Estimates, from a fitted model

# ML-estimated energy gap [eV]; ML-estimated volume per atom [Å³/atom]; ML-estimated Young's modulus [GPa]; ML-estimated thermal conductivity κ [W/(cm K)]
Ce3ErBe9P10, 0.48 16.07 149 0.0425
SrDyAgS3, 2.62 22.9 80 0.0120
SrTiSF4, 2.82 15.80 71 0.0145
KGaI3 (I4/mmm, no. 139), 2.48 40.2 14.6 0.0051
In2Ag2SnSe6 (Cc, no. 9), 1.31 26.8 37.4 0.0057
P4Pt5S18, 1.78 22.9 34.8 0.092
Mg0.01Hg0.99S, 1.75 24.1 34.8 0.0098
GeTe3S8, 1.78 26.6 27.5 0.0122
Na2TiTeS6, 1.63 22.9 36.6 0.0095
Cs2Ti9NiH6O23, 2.80 11.72 110 0.0175
W0.92ZnMo0.08O4 (P2/c, no. 13), 3.56 11.11 143 0.0300
Cu1.4Ag0.4S, 1.65 16.39 60 0.0059
AgCd2InSe4, 1.14 27.7 40.4 0.0149
RhHO2, 2.05 8.54 203 0.120
RbTm2Ag3Te5, 1.25 30.1 45.6 0.0061
CuIn0.3Al0.7Se2, 1.93 22.4 69 0.0200
Fe2Si0.95Ge0.05O4, 3.27 10.88 135 0.0283
Cr2GeS3, 0.97 17.55 92 0.0179
In3Si5N9O, 3.42 11.98 231 0.112
Eu3GeSb2Se4.8S3.2, 1.34 26.5 48.2 0.0075
KEuSi0.6Ge0.4S4, 1.75 24.9 36.5 0.0131
Cu2Zn0.75Cd0.25SnS4, 1.46 20.3 75 0.0320
CsTiHgS3, 1.78 26.7 37.9 0.0052
B0.88Ho0.12VO4, 2.96 12.56 79 0.051
InTl3I6, 2.38 40.0 18.1 0.00262
RhAgSe2, 0.52 19.78 60 0.0125
TiAgS4Pt3, 0.91 18.60 78 0.0218
K2HgS2, 2.85 30.3 26.7 0.0118
Ba3Li6Nb2O11, 4.17 12.60 126 0.0142
AsCs13FeMn2Se11, 1.76 39.1 19.6 0.0058
Ca2FeSO5, 2.56 13.35 84 0.0256
Mn0.2Al0.8N, 3.65 10.71 262 0.162